Formula, Space group, Method, K0 [GPa]
ScSiBi4, Cmcm, ML-r2SCAN+rVV10, 45.3
AlCu6Zr, P4/m, ML-r2SCAN meta-GGA, 146